# Output of a DFT surrogate for possibly hypothetical materials

bilayer of CrSeBr; ML-r²SCAN+rVV10 (remark: this method failed a lab check); work of separation: 0.242 J/m^2
Sr0.5Ca0.5SnO3/BaSnO3 on LaAlO3(001); an ML model of a dielectric-dependent hybrid with spin–orbit coupling (remark: this method failed a lab check); valence-band edge of Sr0.5Ca0.5SnO3 above that of BaSnO3: -0.07 eV
SnGe2O6(100) slab (space group P4_2/mnm); ML-r²SCAN; ionisation energy: 8.27 eV
Ru2TiGe (space group P4/mmm), (101) surface; an ML model of the study of adsorption in HSE06 (starting from r²SCAN+rVV10's structures); E_ads(S) from HSE06: -2.46 eV
Fe85K15 amorphous alloy; ML-r²SCAN (remark: a learned potential made the glass; the modulus is about 15% above a fully relaxed glass's); Young modulus: 63 GPa
CaCrF6(100) slab (space group C2/m), from the bulk band edges; ML-r²SCAN+U; ionisation energy: 8.57 eV
P-3m1 SnSe2(0001) on P-3m1 Mg3Sb2(0001); ML-r²SCAN+rVV10 with HSE06 band edges; valence-band edge of SnSe2 above that of Mg3Sb2: -1.18 eV
K2U7O22 (space group Pbam), O migration by the vacancy mechanism, charge: -2, path: the easiest; ML-HSE06 on a learned potential's paths; E_mig: 0.66 eV
Mg2Zn16Ga (space group R3m); ML-r²SCAN; bulk elastic modulus: 80 GPa
Hf2N2S (space group Immm), Bi-for-S substitution; ML-DD-RSH-CAM (remark: further charges may be stable); (+/0) donor level above the valence band: 1.17 eV
Pr2TmSi2(301) slab (space group P4/mbm); ML-r²SCAN; E_vac − EF: 3.14 eV
TaMoAs (space group P4/nmm); ML-HSE06; estimated band gap: 0.00 eV
Ta3NbC4 (space group P-6m2); ML-r²SCAN; bulk elastic modulus: 330 GPa
amorphous zirconia–crystalline W3ScN4 interface, with 4.5 interfacial O atoms per nm²; ML-r²SCAN (remark: a learned potential made the glass); ideal work of separation with unrelaxed surfaces: 4.63 J/m^2
Zr3O7 (space group P2_1/c); ML-HSE06; estimated band gap: 4.55 eV
Ca4DyZn2Ni2(103) slab (space group Immm); an ML model of the study of adsorption in HSE06+D4 (starting from r²SCAN's structures); energy of adsorption of CO from the D4-corrected HSE06 hybrid functional: -2.27 eV